trigonal AgKSeBr6 (space group P312, no. 149) by ML-r2SCAN+rVV10 shifted to the HSE06 gap → n(0) 2.19
Ag2HgSiS4 (space group I-42m) by ML-r2SCAN shifted to the HSE06 gap → Abbe no. 10.0
R-3m CuAlO2(01-12) on Pnma Sr3SiO(100) by ML-r2SCAN+rVV10 → interface dipole Δ 0.85 eV
orthorhombic strontium rhodium oxide (SrRhO3) (space group Cmcm, no. 63) by ML-r²SCAN → resistivity–mean free path product along the worst axis 228 ×10⁻¹⁶ Ω m²
orthorhombic calcium gallium cobalt germanide (CaGa3Co2Ge7) (space group Pmm2, no. 25) by ML-r²SCAN → interband ε_2 at 5 eV 10.7
rhombohedral cesium lithium antimonide (Cs2Li7Sb3) (space group R3m, no. 160) by ML-r2SCAN shifted to the HSE06 gap+SOC → n(0) 2.61
tetragonal Pd-Pt-Sn compound PdPt9Sn2 (space group P4/mmm, no. 123) by ML-r²SCAN → lowest principal unscreened plasma frequency 2.86 eV
monoclinic BiPSe (space group C2/m, no. 12) by ML-r2SCAN+rVV10 → predicted derivative of the smallest direct gap with respect to ln V 2.04 eV
CuZn (110) on an α-cristobalite-structured SiO2 (111) substrate by ML-r2SCAN+rVV10 (remark: this method failed a lab check) → wetting angle 130 deg
tetragonal lanthanum copper antimonide (LaCuSb) (space group I4_1md, no. 109) by ML-r²SCAN → max. plasma freq. 2.93 eV
KLiCa2O3 (space group P42/mnm) by ML-r²SCAN → m_e* in the ab plane 0.55 m_0
Tl3PS3 (space group R3m) by ML-r2SCAN+rVV10 → elastic stiffness constant C12 18 GPa